Every entry in this file is a machine-learned estimate of what the listed functional would return, not a calculated or measured result. Some random noise has been added.

System: Pt(111) bonded to tetragonal zirconia-type ZrO2(001) with O at 12.9 atoms per nm² in between (remark: this method failed a lab check: a work of adhesion's change between two substrates); functional: ML-estimated r2SCAN+rVV10; work of separation (relaxed separated slabs minus the joined interface, per unit area, with the impurity on its preferred side): 0.46 J m-2.
The work of separation (relaxed, with the impurity staying on whichever surface gives the lower energy) obtained with ML-estimated r2SCAN+rVV10 for the Au(001)/NiSi(011) stack with 8.1e14 Al atoms per square centimetre between the layers (remark: this method has passed no lab check, and failed one on pairs that react) is 2.3 J m-2.
System: Au(001) on Nb2C(01-12) with a sheet density of 4.3e14 Mn atoms per cm² trapped beneath the film (remark: this method has passed no lab check, and failed one on pairs that react); functional: ML-estimated r2SCAN+rVV10; relaxed separation energy per unit area: 3.74 J m-2.
We consider the TiAl(101)/Ti-terminated Ti2SnC(0001) junction incorporating C at a dose of 2.9e14 cm^-2 (remark: this method has passed no lab check, and failed one on pairs that react), for which the ML-estimated r2SCAN+rVV10 work of adhesion (energy per area to part the interface into relaxed surfaces, leaving the impurity where the energy is lower) is 4.3 J m-2.
In the case of Ag(111) bonded to Ta3N5(110) with 6.2 Cr atoms per square nanometre in between (remark: not checked against measurements), the relaxed interfacial work of separation from ML-estimated r2SCAN is 1.47 J m-2.
This section concerns an overlayer of Ag(111) on Ca-terminated CaTiO3(010) with an amount of S equivalent to 0.60 ML at the buried interface (remark: this method failed a lab check: a work of adhesion's change between two substrates), whose film-substrate work of separation (including relaxation, with the impurity remaining on the surface where it is more stable) in ML-estimated r2SCAN+rVV10 is 0.9 J m-2.
The ML-estimated r2SCAN+rVV10 number for the relaxed interfacial work of separation of Au(001)/CoSi(110) with 0.40 ML of Cr between film and substrate (remark: this method has passed no lab check, and failed one on pairs that react) is about 2.8 J m-2.
Turning to the TiN(001)/YF3(010) interface after the addition of 1.4e15 H atoms per square centimetre (remark: not checked against measurements), the ML-estimated r2SCAN film-substrate work of separation (including relaxation, with the impurity remaining on the surface where it is more stable) amounts to about 0.04 J m-2.
The ML-estimated r2SCAN data give the relaxed separation work (lower of the values for leaving the impurity on the film or on the substrate) for a layer of Pt(001) on a substrate of RuO2(101) with P at 10.3 atoms per nm² sandwiched between them (remark: not checked against measurements) as 1.79 J m-2.
In the ML-estimated r2SCAN description of CuPd(110) deposited over F at an areal density of 6.0 nm^-2 on Hf-terminated SrHfO3(101) (remark: not checked against measurements), the work of separation (relaxed separated slabs minus the joined interface, per unit area, with the impurity on its preferred side) is 0.8 J m-2.
